- Zn4Pt3CaSr2 in P-4m2: ML-r²SCAN G 22.1 GPa
- ScGa3 on ZnO(10-10): ML-r2SCAN with HSE06 band edges (remark: this method failed a lab check) Schottky barrier to the conduction band -0.40 eV
- MgHgSi2P4 in I-4: ML-HSE G 41.7 GPa
- KOH·3H2O in P21/c, substitutional Ba impurity at the K site: ML-DD-RSH-CAM (remark: further charges may be stable) (0/+) charge transition level above the VBM 8.76 eV
- Cu2CaO4 in I41/a, substitutional Te impurity at the O site: ML-HSE (remark: further charges may be stable) (0/+) charge transition level above the VBM 1.33 eV
- P-3m1 Ni2In3(0001) on R-3m RbHoS2(0001): ML-r2SCAN+rVV10 (remark: this method failed a lab check) work of interfacial separation 0.30 J/m2
- ZrThSi2(001) surface in Immm: ML-RPBE RPBE-calculated hydrogen adsorption energy ΔE_H* -0.32 eV
- amorphous Ge0.65Al0.3Y0.05O1.825: ML-r²SCAN (remark: a learned potential made the glass) ΔE_f -2.46 eV per atom
- Ta3Ge2Ru(11-2) surface in C2/m: ML-r²SCAN surface energy 1.81 J/m2
- Pd12CaSr3S16 in P63mc: ML-r²SCAN E_form -0.94 eV per atom
- Ca2Hf2Si6Au9(100) surface in P-43m: ML-r²SCAN vacuum work function 4.23 eV
- InKSi3As2 in R3m: ML-r²SCAN G 29.2 GPa
- Cu2SnInSe2 in R3m: ML-HSE estimated bandgap energy 0.00 eV
- Bi16P6WO42 in I4/m: ML-r²SCAN estimated bandgap energy 2.62 eV
- Mg5Pd4Te in P-4m2: ML-r2SCAN+rVV10 K_0 79 GPa
- stack with a mixed oxide of yttrium (75%) and thorium (25%) between amorphous SiO2 and amorphous HfO2: ML-r²SCAN (remark: a learned potential made the glass; this method failed a lab check; the HfO2 is largely crystalline) V_t shift -0.380 V
- BePt2Si2(221) surface in P4/mmm: ML-RPBE RPBE-calculated adsorption energy E_ads for CO -0.67 eV
- Sb (antimony) in R-3m, dilute Cr solute: ML-r2SCAN+rVV10 enthalpy of solution from the pure element 1.01 eV
- InAgMg in Immm: ML-r²SCAN G 19.9 GPa
- SrTiO3–NaNbO3 heterointerface (substrate: SrSnO3(001)): an ML model of a dielectric-dependent hybrid with spin–orbit coupling (remark: this method failed a lab check) conduction band discontinuity ΔE_c (positive if higher in NaNbO3) -0.35 eV
- NiN2·6H2O in C2/m: ML-r2SCAN+U+rVV10 estimated bandgap energy 3.67 eV
- Au (gold), dilute Ge solute: ML-r²SCAN enthalpy of solution from the pure element 0.65 eV
- HfFeNi20B8Mo3 in Pccm, neutral missing Mo atom, Mo-rich: ML-r²SCAN formation enthalpy 1.67 eV
- Cu(NO3)2 (copper nitrate) in Pmc21: ML-r2SCAN+U ε_s 4.78
- Ta7LuO19 in P-6c2: ML-r²SCAN K_0 197 GPa
- Zr2Hf3Po2O3(100) surface in P4/mmm: ML-r²SCAN surface energy 0.70 J/m2
- monolayer MoSe2 on a Cu (110) electrode: ML-r2SCAN+rVV10 with HSE06 band edges (remark: this method failed a lab check) Schottky barrier to the conduction band 0.59 eV
- GaPt4Os4(101) surface in I4/mmm: ML-r²SCAN surface energy 2.27 J/m2
- monolayer MoSi2N4 on an As (01-12) electrode: ML-r2SCAN+rVV10 with HSE06 band edges (remark: this method failed a lab check) Schottky barrier to the conduction band 0.78 eV
- I4/mmm Sr3Ti2O7(001) on F-43m BAs(100), fit 2: ML-r2SCAN+rVV10 with HSE06 band edges valence band discontinuity ΔE_v (positive if higher in Sr3Ti2O7) -3.29 eV
- MoS2 (molybdenum disulphide) in R3m, substitutional Dy impurity at the Mo site: ML-r2SCAN+rVV10 with HSE06 band edges (remark: further charges may be stable; 4f levels left out) (0/+) charge transition level above the VBM 0.01 eV
- amorphous Al18As28Se28Te26: an ML model of a learned potential mass density (ρ) 4.57 g/cm^3